All results below come from a machine-learned surrogate that estimates what the named method would give; none is a calculation or measurement. Some random noise has been added.

Checked the estimated r2SCAN segregation energy (best interface site versus semiconductor bulk, negative values favour pile-up) for one Ta atom in an interstitial position sitting between the YH2 (relaxed from COD 9009050) film and the Si(001) surface (remark: an idealized interface) and got -1.9 eV.
With exchange and correlation described by estimated r2SCAN, the interface segregation energy (lowest-energy interface site minus semiconductor bulk site) for an extra Co atom between lattice sites at the buried interface of NbPt2-covered Si(111) (remark: an idealized interface) is -1.6 eV.
When an extra Sc atom between lattice sites at the buried interface of Ta-covered Ge(001) (remark: an idealized interface) is treated with estimated r2SCAN, the energy of segregation (dopant at the optimal interface site minus dopant in the semiconductor) is -2.6 eV.
Evaluating the dopant segregation energy (positive if the dopant prefers the semiconductor interior to every interface site) for an interstitial Ni atom at an interface site in the NbCr2/Si(001) stack (remark: an idealized interface) with estimated r2SCAN gives about -2.16 eV.
System: the Sn-on-Si substitution where ScSi meets Si(111) (remark: an idealized interface); functional: estimated r2SCAN; interface segregation energy: -0.30 eV.
We consider a single P atom replacing Ge at the plane of contact between Pt3Sn (relaxed from COD 1523555) and Ge(001) (remark: an idealized interface), for which the estimated r2SCAN interface segregation energy is -1.15 eV.
For the dopant segregation energy for O at an interstitial site located at the Ge(001)/YGa (relaxed from COD 2310244) boundary (remark: an idealized interface), the estimated r2SCAN value is -2.8 eV.
Modelling a single Co interstitial where YZn meets Si(001) (remark: an idealized interface) with estimated r2SCAN, one finds that the segregation energy (best interface site versus semiconductor bulk, negative values favour pile-up) is -1.9 eV.
